Estimated by a model fitted to DFT

ML-predicted r2SCAN+rVV10 run on Pnma Mg2SiO4(100) on P42/mnm SnO2(101) finished: work of separation = 1.97 J/m²
ML-predicted r2SCAN+rVV10 run on SrTiO3(110) covered by tetragonal MoO2(100) (remark: this method failed a lab check: work of separation) finished: work of separation = 1.35 J/m²
ML-predicted r2SCAN+rVV10 run on Pm-3m ScPt(110) on I41/a SrWO4(001) (remark: this method failed a lab check: work of separation) finished: work of separation = 1.22 J/m²
ML-predicted r2SCAN+rVV10 run on Pm-3m Ti3InN(100) on Im-3m Na(110) finished: work of separation = 0.97 J/m²
ML-predicted r2SCAN+rVV10 run on Pd(111) on a MgTiO3(0001) substrate (remark: this method failed a lab check: a work of adhesion's change between two substrates) finished: work of separation = 0.99 J/m²
ML-predicted r2SCAN+rVV10 run on Fm-3m SrCl2(111) on F-43m InAs(111)A finished: work of separation = 0.25 J/m²
ML-predicted r2SCAN+rVV10 run on KTbS2(10-14) covered by NaInSe2(10-14) finished: work of separation = 0.83 J/m²
ML-predicted r2SCAN+rVV10 run on AgInTe2(110) covered by Ti5Si3(10-10) (remark: this method failed a lab check: work of separation) finished: work of separation = 2.13 J/m²
ML-predicted r2SCAN+rVV10 run on Ti5Al2C3(0001) covered by IrO2(101) finished: work of separation = 6.46 J/m²
ML-predicted r2SCAN+rVV10 run on Rb2PtS2(001) covered by Er(10-10) (remark: this method failed a lab check: work of separation) finished: work of separation = 0.6 J/m²
ML-predicted r2SCAN+rVV10 run on F-43m ScPdSb(110) on Fd-3m C(111) finished: work of separation = 3.6 J/m²
ML-predicted r2SCAN+rVV10 run on Ta(110) on TaC(001) (rock salt structure) (remark: this method has passed no lab check, and failed one on pairs that react) finished: work of separation = 3.95 J/m²
ML-predicted r2SCAN+rVV10 run on Ir3Ge7(100) covered by Cu(111) finished: work of separation = 2.4 J/m²
ML-predicted r2SCAN+rVV10 run on CuScO2(11-20) covered by AgLaOS(001) finished: work of separation = 1.21 J/m²
ML-predicted r2SCAN+rVV10 run on Im-3m Nb(110) on R-3c Zr3O(0001) finished: work of separation = 4.34 J/m²
ML-predicted r2SCAN+rVV10 run on P4/mmm NbRu(101) on P63/mmc Re(10-11) finished: work of separation = 5.93 J/m²